ML-r2SCAN gives AuPo5Se4 [I4/m] an elastic constant (C33) of 99 GPa.
ML-r2SCAN predicts that Ti2Ru5Ta3 [P4/mbm, #127] has an elastic constant (C33) of 395 GPa.
ML-r2SCAN gives Mg3Cd4In3Ga9Sn3 [Cmmm] an elastic constant (C33) of 73 GPa.
ML-r2SCAN predicts that Al3Zn8FeSiNi3 [P-3m1, #164] has an elastic constant (C33) of 220 GPa.
ML-r2SCAN predicts that SnCo2Zr3 [P4/mmm, #123] has an elastic constant (C33) of 177 GPa.
ML-r2SCAN gives SnPt2Sc2 [P4/mbm, #127] an elastic constant (C33) of 169 GPa.
ML-r²SCAN+U predicts that VMgF5 [P2_1/c, #14] has an elastic constant (C33) of 131 GPa.
ML-r2SCAN gives Ag3Ge [P-3c1] an elastic constant (C33) of 134 GPa.